Compound, Theory, Remark, W_sep [J m-2]
Cu3Au(111)/V2C(111) interface, ML-r²SCAN+rVV10, this method failed a lab check, 3.02
CuAu(101)/Mo2C(111) interface, ML-r²SCAN+rVV10, this method failed a lab check, 2.90
CuPd(110)/MoSi2(001) interface, ML-r²SCAN+rVV10, this method failed a lab check, 3.89
Pt(111)/Y-terminated YB2(11−21) interface, ML-r²SCAN+rVV10, this method failed a lab check, 4.00
CuAu(101) on CaO(110) (rock salt structure), ML-r²SCAN+rVV10, this method failed a lab check, 1.38
Ga(010)/Mo-terminated Mo3Si(001) interface, ML-r²SCAN+rVV10, this method failed a lab check, 2.94
In(101)/YAlO3(001) interface, ML-r²SCAN+rVV10, this method failed a lab check, 0.73
CuZn(110)/Ti-terminated Ti2AlN(0001) interface, ML-r²SCAN+rVV10, this method failed a lab check, 4.19
Ir(111) on Sr-ended SrVO3(001) (cubic perovskite structure), ML-r²SCAN+rVV10, this method failed a lab check, 1.31
Mo(110)/LiYF4(101) interface, ML-r²SCAN+rVV10, this method failed a lab check, 0.63
Cu3Au(111) on NaTaO3(010) (orthorhombic perovskite structure), ML-r²SCAN+rVV10, this method failed a lab check, 0.61
Na(110)/ThO2(110) interface, ML-r²SCAN+rVV10, this method failed a lab check, 0.78
Cu3Au(111)/MgGa2O4(001) interface, ML-r²SCAN+rVV10, this method failed a lab check, 0.82
Cu3Au(111)/ScB2(10−11) interface, ML-r²SCAN+rVV10, this method failed a lab check, 2.89
Cu3Au(111)/TiSi(210) interface, ML-r²SCAN+rVV10, this method failed a lab check, 2.78
TiN(001) on LiYF4(101) (scheelite structure), ML-r²SCAN+rVV10, this method failed a lab check, 0.71
Ga(010)/Pd2Si(10−11) interface, ML-r²SCAN+rVV10, this method failed a lab check, 2.28
Ti(0001)/ZrN(001) interface, ML-r²SCAN+rVV10, this method failed a lab check, 3.30
Rh(111)/LaScO3(001) interface, ML-r²SCAN+rVV10, this method failed a lab check, 1.67
Tl(0001)/ZrSiO4(100) interface, ML-r²SCAN+rVV10, this method failed a lab check, 0.47
Rh(111)/B-terminated ZrB2(0001) interface, ML-r²SCAN+rVV10, this method failed a lab check, 5.37
TiN(001)/CaWO4(112) interface, ML-r²SCAN+rVV10, this method failed a lab check, 0.83
Cu3Au(111)/Ti-terminated Ti2SnC(0001) interface, ML-r²SCAN+rVV10, this method failed a lab check, 4.12
Ag(001)/WB(110) interface, ML-r²SCAN+rVV10, this method failed a lab check, 2.23
K(110)/Ti2N(101) interface, ML-r²SCAN+rVV10, this method failed a lab check, 0.83
Al3Sc(111)/Pt2Si(112) interface, ML-r²SCAN+rVV10, this method failed a lab check, 3.12
W(110)/Si-terminated Mo3Si(110) interface, ML-r²SCAN+rVV10, this method failed a lab check, 4.65
Pd(001) on Ta2C(01−11) (anti-CdI2 structure), ML-r²SCAN+rVV10, this method failed a lab check, 4.57
Nb(110)/N-terminated MoN(11−20) interface, ML-r²SCAN+rVV10, this method failed a lab check, 4.17
Mo(110)/BaO-terminated BaSnO3(001) interface, ML-r²SCAN+rVV10, this method failed a lab check, 0.95
Zn(0001)/Sr-terminated SrHfO3(010) interface, ML-r²SCAN+rVV10, this method failed a lab check, 0.83
Bi(0001)/RuSi(110) interface, ML-r²SCAN+rVV10, this method failed a lab check, 1.04